Estimated by a model fitted to DFT

Task: estimate the ML-r2SCAN+rVV10 result for a Sn(100) coating on orthorhombic perovskite-structured LaInO3(010) (remark: this method failed a lab check: a work of adhesion's change between two substrates).
Answer: interfacial cleavage energy 1.7 J/m2

Task: estimate the ML-r2SCAN+rVV10 result for P6/mmm YSi2(11-20) on I4/mmm MoSi2(110).
Answer: work of separation (WoS) 2.5 J/m2